- ordered Sn0.5Ge0.5Te [#160], H in an interstitial position: ML-r²SCAN+rVV10 with HSE06 band edges (remark: further charges may be stable) charge-state transition level (0/-) referenced to the VBM 0.00 eV